Estimated by a model fitted to DFT

formula  symmetry  case  functional  result
polar orthorhombic HfO2  Pca2_1  Mo substitutional on Hf neighboring a Be substitutional on Hf (Mo_Hf–Be_Hf)  estimated HSE06  pair binding energy for Fermi level in the middle of the gap (> 0 is attractive) 0.92 eV
β-Ga2O3  C2/m  Si on Ga's site next to Si on Ga's site  ML-estimated HSE06  pair binding energy for Si_Ga^1+ + Si_Ga^1+ → (Si_Ga-Si_Ga)^2+ (> 0 is attractive) -0.3 eV
beta-SiC  -  Cl substitutional on Si neighboring an As substitutional on Si (Cl_Si–As_Si)  estimated HSE06  pair binding energy for As_Si^1+ + Cl_Si^1- → (As_Si-Cl_Si)^0 (> 0 is attractive) 0.78 eV
Si  -  vanadium interstitial neighboring a N interstitial  ML-predicted HSE06  pair binding energy for Fermi level at the conduction band minimum (> 0 is attractive) 2.13 eV
cubic In2O3  -  Be interstitial neighboring a Ge substitutional on In (Be_i–Ge_In)  ML-estimated HSE06  pair binding energy for neutral defects (> 0 is attractive) -0.17 eV
GaN  -  Li interstitial neighboring a Hf substitutional on Ga (Li_i–Hf_Ga)  ML-HSE06  pair binding energy for Fermi level at the conduction band minimum (> 0 is attractive) -0.39 eV
alpha-Al2O3  -  K interstitial neighboring a S substitutional on O (K_i–S_O)  ML-HSE06  pair binding energy for Fermi level at the valence band maximum (> 0 is attractive) -1.03 eV